Calculated results with some random noise added

{"formula": "monoclinic Ga2O3", "case": "substitutional Li on the Ga site adjacent to substitutional In on the Ga site (Li_Ga–In_Ga)", "xc": "approximate HSE06", "remark": "the host may rearrange around In_Ga–Li_Ga(+2)", "binding energy for (In_Ga-Li_Ga)^{+2} from In_Ga^{0} + Li_Ga^{+1} + h⁺ (positive = bound) [eV]": 0.64}
{"formula": "zinc-blende GaAs", "case": "substitutional S on the As site adjacent to substitutional Be on the Ga site (S_As–Be_Ga)", "xc": "approximate HSE06", "binding energy for (Be_Ga-S_As)^{0} from Be_Ga^{-1} + S_As^{+1} (positive = bound) [eV]": 0.36}
{"formula": "Ge-I", "case": "substitutional C atom adjacent to a substitutional C atom (C_Ge–C_Ge)", "xc": "approximate HSE06", "binding energy for neutral pair from neutral constituents (positive = bound) [eV]": -1.61}
{"formula": "zircon-type ZrSiO4", "case": "substitutional P on the Si site adjacent to substitutional P on the Si site (P_Si–P_Si)", "xc": "approximate HSE06", "binding energy for (P_Si-P_Si)^{0} from P_Si^{-1} + P_Si^{+1} (positive = bound) [eV]": 0.34}
{"formula": "HfZrO4", "sg": "No. 7", "case": "substitutional Ga on the Hf site adjacent to substitutional Ga on the Hf site (Ga_Hf–Ga_Hf), an ordered alloy", "xc": "approximate HSE06", "binding energy for (Ga_Hf-Ga_Hf)^{-2} from Ga_Hf^{-1} + Ga_Hf^{-1} (positive = bound) [eV]": 0.12}
{"formula": "cubic In2O3", "case": "substitutional N on the O site adjacent to substitutional Al on the In site (N_O–Al_In)", "xc": "approximate HSE06", "remark": "the host may rearrange around Al_In–N_O(+3)", "binding energy for (Al_In-N_O)^{+3} from Al_In^{0} + N_O^{+3} (positive = bound) [eV]": 1.31}
{"formula": "cubic Y2O3", "case": "Y vacancy adjacent to substitutional Ge on the Y site (V_Y–Ge_Y)", "xc": "approximate HSE06", "remark": "the host may rearrange around Ge_Y–v_Y(+1)", "binding energy for (Ge_Y-V_Y)^{+1} from Ge_Y^{+1} + V_Y^{0} (positive = bound) [eV]": 1.59}
{"formula": "4H-SiC", "case": "substitutional Ti on the Si site adjacent to substitutional Mg on the Si site (Ti_Si–Mg_Si)", "xc": "approximate HSE06", "binding energy for (Mg_Si-Ti_Si)^{-1} from Mg_Si^{-1} + Ti_Si^{0} (positive = bound) [eV]": 0.46}
{"formula": "h-BN", "sg": "No. 194", "case": "substitutional Mg on the B site adjacent to substitutional Al on the B site (Mg_B–Al_B)", "xc": "approximate HSE06", "remark": "Al_B–Mg_B(0) has rearranged away from the named sites", "binding energy for neutral pair from neutral constituents (positive = bound) [eV]": 0.8}
{"formula": "alpha-Al2O3", "sg": "R-3c", "case": "C on O's site next to Ga on Al's site", "xc": "approximate HSE06", "binding energy for (C_O-Ga_Al)^{-2} from C_O^{-2} + Ga_Al^{0} (positive = bound) [eV]": 0.18}
{"formula": "HfO2", "sg": "No. 29", "case": "H at an interstitial site adjacent to substitutional Ta on the Hf site (H_i–Ta_Hf)", "xc": "approximate HSE06", "binding energy for (Ta_Hf-H_i)^{-3} from Ta_Hf^{-2} + H_i^{-1} (positive = bound) [eV]": 0.38}
{"formula": "α-quartz SiO2", "sg": "No. 154", "case": "substitutional N on the O site adjacent to substitutional C on the Si site (N_O–C_Si)", "xc": "approximate HSE06", "remark": "C_Si–N_O(+2) has rearranged away from the named sites", "binding energy for (C_Si-N_O)^{+2} from C_Si^{+1} + N_O^{+1} (positive = bound) [eV]": 1.16}
{"formula": "InGaZnO4", "sg": "No. 10", "case": "Ga vacancy adjacent to substitutional Sn on the Ga site (V_Ga–Sn_Ga), an ordered alloy", "xc": "approximate HSE06", "remark": "the host may rearrange around v_Ga(0); v_Ga can rearrange into a lower defect", "binding energy for neutral pair from neutral constituents (positive = bound) [eV]": 1.68}
{"formula": "alpha-BeO", "case": "H at an interstitial site adjacent to the Be vacancy (H_i–V_Be)", "xc": "approximate HSE06", "binding energy for (V_Be-H_i)^{+1} from V_Be^{0} + H_i^{+1} (positive = bound) [eV]": 1.97}
{"formula": "zinc-blende CdTe", "sg": "No. 216", "case": "Cd vacancy adjacent to the Cd vacancy (V_Cd–V_Cd)", "xc": "approximate HSE06", "remark": "v_Cd–v_Cd(0) can rearrange into a lower defect; the host may rearrange around v_Cd–v_Cd(0); v_Cd–v_Cd can rearrange into a lower defect", "binding energy for (V_Cd-V_Cd)^{0} from V_Cd^{0} + V_Cd^{0} (positive = bound) [eV]": 1.1}
{"formula": "diamond cubic Si", "sg": "No. 227", "case": "substitutional Bi atom adjacent to a substitutional B atom (Bi_Si–B_Si)", "xc": "approximate HSE06", "binding energy for (B_Si-Bi_Si)^{0} from B_Si^{-1} + Bi_Si^{+1} (positive = bound) [eV]": 0.95}
{"formula": "monoclinic ZrO2", "sg": "No. 14", "case": "substitutional Mg on the Zr site adjacent to substitutional Ca on the Zr site (Mg_Zr–Ca_Zr)", "xc": "approximate HSE06", "remark": "the host may rearrange around Ca_Zr–Mg_Zr(-2)", "binding energy for (Ca_Zr-Mg_Zr)^{-2} from Ca_Zr^{-2} + Mg_Zr^{0} (positive = bound) [eV]": 0.76}
{"formula": "zincite (ZnO)", "case": "substitutional Sn on the Zn site adjacent to substitutional N on the O site (Sn_Zn–N_O)", "xc": "approximate HSE06", "remark": "the host may rearrange around N_O(+3)", "binding energy for p-type limit, EF = Ev (positive = bound) [eV]": -0.76}
{"formula": "wurtzite GaN", "sg": "P63mc", "case": "C on Ga's site next to Zn on Ga's site", "xc": "approximate HSE06", "binding energy for (C_Ga-Zn_Ga)^{0} from C_Ga^{+1} + Zn_Ga^{-1} (positive = bound) [eV]": 0.48}
{"formula": "Cu2O", "sg": "Pn-3m", "case": "Cl on O's site next to Zn on Cu's site", "xc": "approximate HSE06", "binding energy for (Cl_O-Zn_Cu)^{+1} from Cl_O^{+1} + Zn_Cu^{0} (positive = bound) [eV]": -0.09}
{"formula": "2H-MoS2", "sg": "No. 194", "case": "H at an interstitial site adjacent to substitutional W on the Mo site (H_i–W_Mo)", "xc": "approximate HSE06", "binding energy for (W_Mo-H_i)^{0} from W_Mo^{0} + H_i^{0} (positive = bound) [eV]": 0.08}
{"formula": "A-La2O3", "case": "substitutional Si on the La site adjacent to substitutional Si on the La site (Si_La–Si_La)", "xc": "approximate HSE06", "binding energy for (Si_La-Si_La)^{+3} from Si_La^{+1} + Si_La^{+1} + h⁺ (positive = bound) [eV]": 0.06}
{"formula": "periclase (MgO)", "case": "substitutional Na on the Mg site adjacent to substitutional Ga on the Mg site (Na_Mg–Ga_Mg)", "xc": "approximate HSE06", "binding energy for neutral pair from neutral constituents (positive = bound) [eV]": 5.54}
{"formula": "HfSiO4", "sg": "No. 141", "case": "O vacancy adjacent to the O vacancy (V_O–V_O)", "xc": "approximate HSE06", "binding energy for (V_O-V_O)^{+2} from V_O^{0} + V_O^{+2} (positive = bound) [eV]": 0.91}